Surrogate-model predictions for known or invented materials (not simulated directly):

- tantalum platinum sulfide Ta₂Pt₃S₈ [Pbam, No. 55]: ML-r²SCAN r2SCAN gap without SOC 0.8 eV
- bismuth indate [Cmc2₁, No. 36]: ML-r²SCAN r2SCAN gap without SOC 3.0 eV
- barium platinate [Cmmm, No. 65]: ML-r²SCAN r2SCAN gap without SOC 0.9 eV
- rubidium potassium silver telluride RbKAg₂Te₂ [P4mm, No. 99]: ML-r²SCAN r2SCAN gap without SOC 1.2 eV